Task: estimate the ML-r2SCAN+U+rVV10 and HSE06 result for Ni2SeF8 [P1].
Answer: static dielectric constant 5.78